Estimated by a model fitted to DFT

Crystal & Space group & System & Theory & Remark & Result \\
\hline
2H-WS2 & P63/mmc & In on W's site next to Nb on W's site & ML-predicted HSE06 & - & binding energy (positive if they attract) (In_W(-1) + Nb_W(-1) + h⁺ → In_W–Nb_W(-1)) -0.23 eV \\
4H-silicon carbide & - & As$_\text{Si}$–Li$_\text{i}$ & ML-HSE06 & shallow levels aren't counted & transition level above valence band (+2/0) 2.41 eV \\
cubic cadmium telluride & - & Ga$_\text{Cd}$–Ti$_\text{Cd}$ & estimated HSE06 & - & binding energy (positive if they attract) (Fermi level at mid-gap) -0.08 eV \\
β-silicon nitride & P6$_{3}$/m & Mn$_\text{Si}$–O$_\text{i}$ & estimated HSE06 & shallow levels aren't counted & transition level above valence band (-2/-3) 3.47 eV \\
wurtzite aluminum nitride & - & vacancy-mediated Cl diffusion on the N sublattice, q=+3 & ML-r²SCAN & - & migration barrier 4.57 eV \\
cubic boron arsenide & - & Ge$_\text{B}$–Nb$_\text{B}$ & estimated HSE06 & shallow levels aren't counted & transition level above valence band (+1/0) 1.83 eV \\
wurtzite zinc oxide & P6$_{3}$mc & Se$_\text{O}$–V$_\text{Zn}$ & estimated HSE06 & shallow levels aren't counted & transition level above valence band (0/-1) 1.79 eV \\
beta-gallium(III) oxide & C2/m & Hf$_\text{Ga}$–Cu$_\text{i}$ & surrogate HSE06 & - & binding energy (positive if they attract) (between neutral defects) 0.9 eV \\
rutile titanium dioxide & - & diffusion of interstitial Si, q=0 & ML-predicted r²SCAN & - & migration barrier 0.89 eV \\
zircon-type ZrSiO$_{4}$ & - & Zn$_\text{Si}$–C$_\text{i}$ & ML-HSE06 & - & binding energy (positive if they attract) (Zn_Si(-2) + C_i(0) → Zn_Si–C_i(-2)) 0.65 eV \\
zinc-blende ZnSe & F-43m & C on Se's site next to interstitial Ni & ML-estimated HSE06 & - & binding energy (positive if they attract) (C_Se(-2) + Ni_i(0) → C_Se–Ni_i(-2)) 0.63 eV \\
HfSiO$_{4}$ (hafnium silicate) & I4$_{1}$/amd & N$_\text{O}$–Sr$_\text{Hf}$ & estimated HSE06 & shallow levels aren't counted & transition level above valence band (+2/+1) 1.56 eV \\